{"compound": "Tl3YAs2O6", "space_group": "P-3m1", "method": "ML-r²SCAN", "phonon contribution to the static permittivity": 16.1}
{"compound": "monoclinic Zn2MnSnO6", "space_group": "#7", "method": "ML-r²SCAN+U and HSE06", "phonon contribution to the static permittivity": 12.8}
{"compound": "tetragonal KPrTiO4", "space_group": "#129", "method": "ML-r²SCAN", "phonon contribution to the static permittivity": 16.8}
{"compound": "trigonal Sr3Sc3NbSi2O14", "space_group": "#150", "method": "ML-r²SCAN", "phonon contribution to the static permittivity": 14.4}
{"compound": "trigonal SrGeCrO6", "space_group": "#149", "method": "ML-r²SCAN", "phonon contribution to the static permittivity": 15.9}
{"compound": "trigonal RbScSe2", "space_group": "#156", "method": "ML-r²SCAN", "phonon contribution to the static permittivity": 8.5}
{"compound": "monoclinic YVS2O8", "space_group": "#13", "method": "ML-r²SCAN", "phonon contribution to the static permittivity": 6.3}
{"compound": "hexagonal LiScO2 (lithium scandium oxide)", "space_group": "#193", "method": "ML-r²SCAN", "phonon contribution to the static permittivity": 19.0}
{"compound": "rhombohedral Lu6SO12", "space_group": "#148", "method": "ML-r²SCAN", "phonon contribution to the static permittivity": 12.2}
{"compound": "monoclinic Ca2MgSi2O7 (dicalcium magnesium disilicate)", "space_group": "#14", "method": "ML-r²SCAN", "phonon contribution to the static permittivity": 7.1}
{"compound": "orthorhombic DyVBr3", "space_group": "#62", "method": "ML-r²SCAN+U and HSE06", "phonon contribution to the static permittivity": 3.19}
{"compound": "triclinic Ca5CuSi6O18", "space_group": "#2", "method": "ML-r²SCAN+U and HSE06", "phonon contribution to the static permittivity": 4.9}
{"compound": "BaSr3S4", "space_group": "Pm-3m", "method": "ML-r²SCAN and r²SCAN+rVV10", "phonon contribution to the static permittivity": 7.4}
{"compound": "BaAlSiH", "space_group": "P3m1", "method": "ML-r²SCAN", "phonon contribution to the static permittivity": 6.2}
{"compound": "tetragonal Ba4MnTe5", "space_group": "#79", "method": "ML-r²SCAN and r²SCAN+rVV10", "phonon contribution to the static permittivity": 7.3}
{"compound": "orthorhombic Ca5Se3O14", "space_group": "#64", "method": "ML-r²SCAN", "phonon contribution to the static permittivity": 13.2}